In0.125Ga0.875As/In0.125Al0.1875Ga0.6875As0.75Sb0.25 on GaAs(001)
functional: ML-HSE06 with spin–orbit coupling
remark: this method failed a lab check
ΔE_c (In0.125Al0.1875Ga0.6875As0.75Sb0.25 relative to In0.125Ga0.875As): 0.26 eV

a-SbSe (atomic ratio Sb:Se = 27:73)
functional: an ML model of a learned potential
density: 5.01 g/cm³